Output of a DFT surrogate:

[ML-r2SCAN with HSE06 band edges] Ba2Ge in Pnma, interstitial Zn, in the growth that favours it most (remark: further charges may be stable): formation energy (E_F = E_g/2) = 0.97 eV
[ML-r2SCAN with HSE06's shift] a-S-W (8 at.% W, balance S) (remark: a learned potential made the glass; this method failed a lab check): predicted Tauc gap = 2.05 eV
[ML-r2SCAN+rVV10] Re(0001)–YPO4(100) (zircon type) interface (remark: this method failed a lab check): work of separation (WoS) = 0.92 J/m²
[an ML model of a dielectric-dependent hybrid + SOC] KNbO3/NaTa0.5Sb0.5O3 on SrTiO3(001) (remark: this method failed a lab check): barrier height for holes going from KNbO3 to NaTa0.5Sb0.5O3 = 0.62 eV
[ML-r2SCAN+rVV10] K2IrSi4 in R-3m: bulk modulus K = 38.2 GPa
[ML-r2SCAN+rVV10] a-Bi-B-Al-O (cation ratio Bi:B:Al = 53:43:4) (remark: a learned potential made the glass): density = 6.64 g cm⁻³
[ML-r2SCAN+rVV10] CS2 in Cmce, (100) surface: γ_surf = 0.10 J/m²
[ML-r2SCAN] CoNi electrode on amorphous HfO2 (remark: a learned potential made the glass): work of separation W_sep without relaxation = 1.99 J/m²
[ML-r2SCAN] Al4InF15 in P-3c1: predicted band gap = 6.62 eV
[ML-r2SCAN+rVV10 with HSE06 band edges] monolayer ZrS3 on Ag(100) (remark: this method failed a lab check): n-type barrier height = 0.09 eV
[ML-r2SCAN+U] Sr2MgCrFeF12 in P-1: effective mass of electrons = 39 mₑ
[ML-r2SCAN] Ho3NiSiSe7 in P-3c1: bulk modulus K = 61 GPa
[ML-r2SCAN] orthorhombic Ti2Mn2InRePd in Pmm2, no. 25: bulk modulus K = 134 GPa
[ML-r2SCAN] tetragonal Zr2CuPd(001) surface in P4/mmm, no. 123: γ_surf = 1.70 J/m²
[ML-r2SCAN+rVV10] Sn(100)–Li3PO4(010) (lithiophosphate type) interface (remark: this method failed a lab check): work of separation (WoS) = 0.34 J/m²
[ML-r2SCAN+rVV10] monoclinic Mg7Be4Zn2Te13(13-1) surface in Cc, no. 9, from the bulk band edges: valence band maximum below the vacuum level = 5.70 eV
[ML-r2SCAN+rVV10] tetragonal La2Si4Ir3Pt in P4/nmm, no. 129, neutral La monovacancy, μ_La at the La-rich limit: E_f = 4.80 eV
[ML-r2SCAN+rVV10] tetragonal TaMoCo(001) surface in P4/nmm, no. 129: workfunction = 4.53 eV
[ML-r2SCAN+rVV10] hexagonal CaAs in P-62m, no. 189, for T = 300 K: k_L (no isotope scattering) = 5.9 W/(m K)
[ML-r2SCAN with HSE06's shift] a-Zr-Hf-Ti-O (cation ratio Zr:Hf:Ti = 50:38:12) (remark: a learned potential made the glass; this method failed a lab check): predicted Tauc gap = 4.47 eV
[ML-r2SCAN] tetragonal TaTi2Mn3Sn2N2 in I-4m2, no. 119: E_form = -0.66 eV per atom
[ML-r2SCAN] tetragonal MoPt9In2 in P4/mmm, no. 123: predicted band gap = 0.00 eV
[ML-r2SCAN] amorphous Fe40Si34C26 oxide (remark: a learned potential made the glass): static dielectric constant = 6.28
[ML-r2SCAN] trigonal MgCuTeO6 in P312, no. 149: E_form = -1.24 eV per atom
[ML-r2SCAN+rVV10] NiTe2/MoSSe monolayer (S side down) junction: ideal work of separation (unrelaxed) = 0.30 J/m²
[ML-HSE06 + SOC] AlAs1−xSbx (x = 0.625)/In0.375Ga0.625As0.5Sb0.5 on AlP0.0625Sb0.9375(001) (remark: this method failed a lab check): barrier height for holes going from AlAs0.375Sb0.625 to In0.375Ga0.625As0.5Sb0.5 = -0.33 eV
[ML-r2SCAN] a-SiHfAlON (16.6 at.% Si, 11.1 at.% Hf, 9.2 at.% Al, 51.1 at.% O and 12 at.% N) (remark: a learned potential made the glass): static dielectric constant = 9.7
[ML-r2SCAN] double perovskite Ca2LaRuO6, for T = 300 K: k_L (no isotope scattering) = 2.16 W/(m K)
[ML-r2SCAN+rVV10] monoclinic Nb2SrSe4 in P21/c, no. 14: hole effective mass = 0.93 mₑ
[ML-r2SCAN] CuIn2WO4 in P1, (110) surface: workfunction = 4.00 eV
[ML-r2SCAN] rhombohedral Sr3Eu2Sn4FeO15 in R3m, no. 160, neutral O monovacancy, μ_O at the O-rich limit: E_f = 3.42 eV
[ML-r2SCAN+rVV10] orthorhombic ScGaO3 in Pnma, no. 62: E_form = -3.00 eV per atom